Q: What does ML-r2SCAN+rVV10 with HSE06 band edges give for Fe on Zn's site in MgZnTe2 [P-4m2] (remark: further charges may be stable)?
A: The E(1+/0) - E_VBM is 0.39 eV.

Task: estimate the ML-r2SCAN+rVV10 with HSE06 band edges result for Ni incorporated on the S sublattice in BiKP₂S₆ [P2₁, No. 4] (remark: further charges may be stable).
Answer: E(1+/0) - E_VBM 1.15 eV

Task: estimate the ML-r2SCAN+rVV10 with HSE06 band edges result for As on O's site in SnO2 [P21/c] (remark: further charges may be stable).
Answer: E(1+/0) - E_VBM 2.33 eV

Task: estimate the ML-r2SCAN with HSE06 band edges result for Cl incorporated on the Te sublattice in Cs₂SrTe₂ [Ibam, No. 72] (remark: further charges may be stable).
Answer: E(1+/0) - E_VBM 2.60 eV

Task: estimate the ML-DFT-HSE06 result for N incorporated on the O sublattice in B₆Ca₂O₁₂Sr [Cm, No. 8] (remark: further charges may be stable).
Answer: E(1+/0) - E_VBM 0.45 eV

Q: What does ML-r2SCAN with HSE06 band edges give for the H interstitial in O₁₄Sb₂SiTe₄ [P1, No. 1] (remark: further charges may be stable)?
A: The E(1+/0) - E_VBM is 3.03 eV.

Task: estimate the ML-DFT-HSE06 result for Zr incorporated on the Al sublattice in CuAu-ordered copper aluminium disulphide (remark: further charges may be stable).
Answer: E(1+/0) - E_VBM 1.39 eV

Q: What does ML-r2SCAN with HSE06 band edges give for an Y monovacancy in Ba₃O₆Y₂ [I4/mmm, No. 139] (remark: further charges may be stable)?
A: The E(1+/0) - E_VBM is 0.86 eV.

Task: estimate the ML-DFT-HSE06 result for antisite Zr on the Sr sublattice in N₂SrZr [P4/nmm, No. 129] (remark: further charges may be stable).
Answer: E(1+/0) - E_VBM 2.31 eV

Task: estimate the ML-r2SCAN with HSE06 band edges result for a Mg monovacancy in chalcopyrite MgP₂Sn (remark: further charges may be stable).
Answer: E(1+/0) - E_VBM 0.82 eV

Task: estimate the ML-DD-RSH-CAM result for an O monovacancy in CaSeO₄ (calcium selenate) [P2/c, No. 13] (remark: further charges may be stable).
Answer: E(1+/0) - E_VBM 2.50 eV

Task: estimate the ML-DD-RSH-CAM result for antisite Sn on the Sc sublattice in O₁₂Sc₄Sn₃ [P1, No. 1] (remark: further charges may be stable).
Answer: E(1+/0) - E_VBM 5.46 eV

Q: What does ML-DFT-HSE06 give for Al incorporated on the Mg sublattice in ordered Mg₀.₅Cd₀.₅Te [R3m, No. 160] (remark: further charges may be stable)?
A: The E(1+/0) - E_VBM is 2.21 eV.

Task: estimate the ML-DFT-HSE06 result for a C monovacancy in C₆H₄CsTeO₃ [P2₁/c, No. 14] (remark: further charges may be stable).
Answer: E(1+/0) - E_VBM 0.15 eV

Q: What does ML-DD-RSH-CAM give for Zr incorporated on the Gd sublattice in AlGd₃O₆ [Cmc2₁, No. 36] (remark: further charges may be stable)?
A: The E(1+/0) - E_VBM is 6.20 eV.

Q: What does ML-DFT-HSE06 give for O incorporated on the P sublattice in Ba₂In₅P₅ [Pnma, No. 62] (remark: further charges may be stable)?
A: The E(1+/0) - E_VBM is 0.51 eV.